## CaHoIO6 (P-31c), (0001) surface
ML-DFT-r2SCAN results
remark: 4f levels left out
ionization energy: 5.9 eV

## BeN2W (R3m, rhombohedral)
ML-DFT-r2SCAN results
predicted energy gap: 1.4 eV

## melt-quenched amorphous Ge-Te-As (37 at.% Te and 4 at.% As, balance Ge)
ML-r2SCAN+D3 results
remark: a learned potential made the glass
predicted E_gap (excl. tail states): 1.0 eV

## amorphous Lu80Al20 oxide
ML-DFT-r2SCAN results
remark: a learned potential made the glass
static k value: 14

## ErZn12/ZnTe(001) Schottky contact
ML-r2SCAN with HSE06 band edges results
remark: this method failed a lab check; 4f levels left out
electron barrier height: 1.0 eV

## C6H4INS2(1 0 0) slab (P212121, orthorhombic), from the bulk band edges
ML-DFT-HSE06 results
ionization energy: 5.8 eV

## Rb2Te3P5N7 (P-1)
ML-r2SCAN, quasi-harmonic to first order results
r²SCAN orientation-averaged coefficient of linear thermal expansion at 300 K: 14 ppm/°C

## La2Mn5 (Ibam, orthorhombic)
ML-DFT-r2SCAN results
formation energy from the elements: 0.0 eV/atom

## F7HfY (P21, monoclinic)
ML-DFT-HSE06 results
ε_inf: 2.1

## Bi3MoV8 (R3m, rhombohedral)
ML-DFT-r2SCAN results
bare plasma frequency ωpl: 2.2 eV

## Se24Ti13 (P-1, triclinic)
ML-DFT-r2SCAN results
formation energy from the elements: -1.3 eV/atom

## Cu2KS4V (Ama2, orthorhombic), S vacancy
ML-DD-RSH-CAM results
remark: further charges may be stable
donor level (+/0) above Ev: 1.6 eV